Estimates, from a fitted model

# ML-estimated ionization potential [electron volts]; ML-estimated T_m [K]
SiSnHgTe3Se, 5.41 810
SrGeSb2, 4.54 990
Cs2Ag7I9, 6.06 680
P<sub>0.98</sub>Sb<sub>0.02</sub>, 5.25 860
Cr<sub>0.455</sub>Rh<sub>0.455</sub>O<sub>2</sub>, 7.15 1300
Sc<sub>2</sub>V<sub>4</sub>Zn<sub>4</sub>O<sub>17</sub>, 8.28 1400
Li<sub>6</sub>Sr<sub>2</sub>BeP<sub>4</sub>, 3.80 1400
H<sub>5</sub>GeCI<sub>3</sub>N<sub>2</sub>, 5.56 530
BiCl, 5.90 580
Se<sub>0.98</sub>S<sub>0.02</sub>, 5.85 460
CH6P0.6N0.4SnBr3, 5.93 450
Mg<sub>12</sub>SnS<sub>3</sub>Se<sub>10</sub>, 5.79 1500
PdCH<sub>6</sub>Cl<sub>3</sub>N, 6.69 440